Estimates, from a fitted model

Under ambient conditions, CoGa7 has an ML-estimated mean atomic volume of 16.8 Å³.

Recall: the ML-estimated linear expansion coefficient of Ba8GaCu2.74Ge42.26 (barium gallium copper germanide) is 18.8 10⁻⁶/K.

Ca2SCl is described by an ML-estimated E_g of 4.3 electron-volts.

The ML-estimated band gap E_g of LaN5Sn3, for what it's worth, is 1.53 eV.

Cs2WO1.35Cl4.65 features an ML-estimated forbidden gap of 1.4 eV.

Near room temperature, the ML-estimated volume per atom of As2PtS4 is 21 Å³.

In the case of LiTiAsS5, the room-temperature ML-estimated band gap is 1.65 electron volts.

Here we consider K3P7 (potassium phosphide), which has an ML-estimated room-temperature thermal conductivity of 0.0124 W/(cm K).